Estimates from a network trained on simulations for real and hypothetical materials (not first-principles results).

Q: What does ML-r2SCAN+rVV10 give for the Fe (110)/CaO (110) interface (remark: this method failed a lab check)?
A: The W_sep is 1.9 J/m^2.

Q: What does ML-r2SCAN+rVV10 give for Pb(111) on YAlO3(100) (orthorhombic perovskite structure) (remark: this method failed a lab check)?
A: The W_sep is 0.6 J/m^2.

Q: What does ML-r2SCAN+rVV10 give for the Ta (110)/V2C (111) interface (remark: this method failed a lab check)?
A: The W_sep is 4.6 J/m^2.

Task: estimate the ML-r2SCAN+rVV10 result for the Ni (001)/Mo2N (101) interface (remark: this method failed a lab check).
Answer: W_sep 4.0 J/m^2

Task: estimate the ML-r2SCAN+rVV10 result for the RuAl (110)/Ti2N (101) interface (remark: this method failed a lab check).
Answer: W_sep 3.5 J/m^2

Task: estimate the ML-r2SCAN+rVV10 result for the Ag (001)/B-ended Mo2B (001) interface (remark: this method failed a lab check).
Answer: W_sep 2.4 J/m^2

Task: estimate the ML-r2SCAN+rVV10 result for the CuZn (110)/SnO2 (110) interface (remark: this method failed a lab check).
Answer: W_sep 1.5 J/m^2

Task: estimate the ML-r2SCAN+rVV10 result for Mg(0001) on Y2O3(110) (bixbyite structure) (remark: this method failed a lab check).
Answer: W_sep 0.9 J/m^2

Q: What does ML-r2SCAN+rVV10 give for Sc(0001) on TiO2(110) (rutile structure) (remark: this method failed a lab check)?
A: The W_sep is 3.9 J/m^2.

Task: estimate the ML-r2SCAN+rVV10 result for the Ru (0001)/OsB2 (210) interface (remark: this method failed a lab check).
Answer: W_sep 4.2 J/m^2

Q: What does ML-r2SCAN+rVV10 give for the La (001)/V-ended V3Si (001) interface (remark: this method failed a lab check)?
A: The W_sep is 2.7 J/m^2.

Task: estimate the ML-r2SCAN+rVV10 result for Ru(0001) on V-ended VB2(0001) (aluminium diboride structure) (remark: this method failed a lab check).
Answer: W_sep 6.1 J/m^2

Q: What does ML-r2SCAN+rVV10 give for Co(0001) on NbN(110) (rock salt structure) (remark: this method failed a lab check)?
A: The W_sep is 3.6 J/m^2.

Task: estimate the ML-r2SCAN+rVV10 result for the CuAu (101)/ZnAl2O4 (001) interface (remark: this method failed a lab check).
Answer: W_sep 0.8 J/m^2

Q: What does ML-r2SCAN+rVV10 give for the K (110)/SrO (001) interface (remark: this method failed a lab check)?
A: The W_sep is 0.2 J/m^2.

Task: estimate the ML-r2SCAN+rVV10 result for the Cu (111)/HfSi2 (101) interface (remark: this method failed a lab check).
Answer: W_sep 3.0 J/m^2